Machine-learning estimates, not calculations

[surrogate hybrid DFT (HSE06)] zinc-blende ZnSe, Taᵢ migration, charge state +3: migration barrier = 1.43 eV
[ML-estimated hybrid DFT (HSE06)] HfSiO₄ (I4₁/amd, No. 141), pair made of silicon-site beryllium and hafnium-site magnesium (Be_Si–Mg_Hf) (remark: shallow levels aren't counted): charge-state transition level (−4/−3) under the CBM = 4.38 eV
[ML-hybrid DFT (HSE06)] α-quartz SiO₂, pair made of a silicon-on-oxygen antisite defect and interstitial oxygen (Si_O–Oᵢ) (remark: shallow levels aren't counted): charge-state transition level (+2/+3) referenced to the VBM = 0.63 eV
[ML-predicted hybrid DFT (HSE06)] zincite (ZnO), pair made of oxygen-site fluorine and zinc-site rhenium (F_O–Re_Zn): pairing energy for (F_O-Re_Zn)[+1] from F_O[+1] + Re_Zn[+1] + e⁻ (energy cost of separating the pair) = -0.49 eV
[ML-estimated hybrid DFT (HSE06)] zircon (ZrSiO₄), pair made of zirconium-site aluminum and zirconium-site tin (Al_Zr–Sn_Zr): pairing energy for (Al_Zr-Sn_Zr)[−1] from Al_Zr[−1] + Sn_Zr[0] (energy cost of separating the pair) = 0.07 eV
[ML-hybrid DFT (HSE06)] Si-I, pair made of a substitutional silver impurity and the lithium interstitial (Ag_Si–Liᵢ) (remark: shallow levels aren't counted): charge-state transition level (−1/0) referenced to the VBM = 0.77 eV
[estimated hybrid DFT (HSE06)] rhombohedral perovskite AlLaO₃, pair made of aluminum-site manganese and aluminum-site tungsten (Mn_Al–W_Al) (remark: shallow levels aren't counted): charge-state transition level (−3/−2) referenced to the VBM = 5.26 eV
[ML-predicted hybrid DFT (HSE06)] monoclinic HfO₂, pair made of the copper interstitial and the potassium interstitial (Cuᵢ–Kᵢ): pairing energy for neutral pair from neutral constituents (energy cost of separating the pair) = 1.47 eV
[surrogate DFT (r2SCAN)] 3C-SiC, Moᵢ migration, charge state +3: migration barrier = 2.59 eV
[ML-predicted hybrid DFT (HSE06)] β-Ga₂O₃, pair made of oxygen-site carbon and a gallium-on-oxygen antisite defect (C_O–Ga_O): pairing energy for (C_O-Ga_O)[+3] from C_O[0] + Ga_O[+3] (energy cost of separating the pair) = 1.76 eV
[ML-predicted hybrid DFT (HSE06)] monoclinic ZrO₂ (P2₁/c, No. 14), pair made of oxygen-site fluorine and the lithium interstitial (F_O–Liᵢ) (remark: shallow levels aren't counted): charge-state transition level (+1/+2) under the CBM = 0.41 eV
[ML-estimated hybrid DFT (HSE06)] α-Al₂O₃ (R3̄c, No. 167), pair made of aluminum-site arsenic and aluminum-site scandium (As_Al–Sc_Al): pairing energy for Fermi level at the conduction band minimum (energy cost of separating the pair) = 0.6 eV
[estimated hybrid DFT (HSE06)] zinc-blende GaSb, Ruᵢ migration, charge state 0: migration barrier = 0.85 eV
[ML-hybrid DFT (HSE06)] diamond-cubic Ge (Fd-3m), interstitial Be next to interstitial H: pairing energy for neutral pair from neutral constituents (energy cost of separating the pair) = 1.67 eV
[ML-hybrid DFT (HSE06)] beta-Si3N4 (P63/m), B on Si's site next to La on Si's site (remark: shallow levels aren't counted): charge-state transition level (0/+1) referenced to the VBM = 0.41 eV
[estimated hybrid DFT (HSE06)] bixbyite Sc₂O₃, pair made of scandium-site arsenic and scandium-site molybdenum (As_Sc–Mo_Sc): pairing energy for Fermi level in the middle of the gap (energy cost of separating the pair) = 0.42 eV
[surrogate hybrid DFT (HSE06)] ZrHfO₄ (Pc, No. 7), pair made of hafnium-site lanthanum and zirconium-site lithium (La_Hf–Li_Zr), compositionally ordered alloy: pairing energy for (La_Hf-Li_Zr)[−4] from La_Hf[−1] + Li_Zr[−3] (energy cost of separating the pair) = -0.17 eV
[ML-hybrid DFT (HSE06)] hexagonal BN, complex of an O-on-N substitution and a Cu-on-B substitution: pairing energy for (Cu_B-O_N)[−1] from Cu_B[−2] + O_N[+1] (energy cost of separating the pair) = 4.19 eV
[ML-hybrid DFT (HSE06)] alpha-SnO, pair made of oxygen-site chlorine and tin-site silicon (Cl_O–Si_Sn): pairing energy for Fermi level at the valence band maximum (energy cost of separating the pair) = 0.14 eV
[surrogate hybrid DFT (HSE06)] zinc-blende InP, pair made of a phosphorus-on-indium antisite defect and the chlorine interstitial (P_In–Clᵢ): pairing energy for (P_In-Clᵢ)[−1] from P_In[0] + Clᵢ[−1] (energy cost of separating the pair) = 1.08 eV
[ML-estimated hybrid DFT (HSE06)] hexagonal La₂O₃, pair made of oxygen-site gallium and lanthanum-site tin (Ga_O–Sn_La): pairing energy for Fermi level in the middle of the gap (energy cost of separating the pair) = 1.26 eV
[ML-predicted hybrid DFT (HSE06)] MgO (Fm3̄m, No. 225), pair made of the chlorine interstitial and the manganese interstitial (Clᵢ–Mnᵢ): pairing energy for (Clᵢ-Mnᵢ)[0] from Clᵢ[−1] + Mnᵢ[+1] (energy cost of separating the pair) = 1.19 eV
[ML-estimated DFT (r2SCAN)] ordered crystalline ZnGaInO₄, Coᵢ migration, charge state +3: migration barrier = 1.22 eV
[ML-hybrid DFT (HSE06)] wurtzite GaN (P6₃mc, No. 186), pair made of gallium-site molybdenum and gallium-site antimony (Mo_Ga–Sb_Ga): pairing energy for Fermi level in the middle of the gap (energy cost of separating the pair) = -0.66 eV
[surrogate hybrid DFT (HSE06)] 2H-MoS₂, pair made of molybdenum-site phosphorus and molybdenum-site tungsten (P_Mo–W_Mo) (remark: shallow levels aren't counted): charge-state transition level (−1/0) referenced to the VBM = 0.28 eV
[ML-DFT (r2SCAN)] GaAs (F-43m), Fe migration by the interstitial mechanism, zinc-blende, charge +2: migration barrier = 0.59 eV
[ML-hybrid DFT (HSE06)] wurtzite AlN (P63mc), C on N's site next to interstitial N (remark: shallow levels aren't counted): charge-state transition level (−1/0) referenced to the VBM = 3.58 eV
[ML-DFT (r2SCAN)] wurtzite BeO, Crᵢ migration, charge state 0: migration barrier = 1.06 eV
[ML-hybrid DFT (HSE06)] cubic GaP, pair made of phosphorus-site tellurium and the carbon interstitial (Te_P–Cᵢ) (remark: shallow levels aren't counted): charge-state transition level (0/+1) referenced to the VBM = 1.03 eV
[ML-estimated hybrid DFT (HSE06)] Cu2O (Pn-3m), Mo on Cu's site next to interstitial Fe: pairing energy for Fermi level in the middle of the gap (energy cost of separating the pair) = -0.02 eV
[ML-estimated hybrid DFT (HSE06)] zinc-blende AlAs, pair made of aluminum-site barium and an aluminum-site vacancy (Ba_Al–V_Al): pairing energy for (Ba_Al-V_Al)[−4] from Ba_Al[−1] + V_Al[−3] (energy cost of separating the pair) = -0.3 eV
[surrogate hybrid DFT (HSE06)] rutile TiO2 (P42/mnm), Ba on Ti's site next to interstitial Fe: pairing energy for neutral pair from neutral constituents (energy cost of separating the pair) = 3.51 eV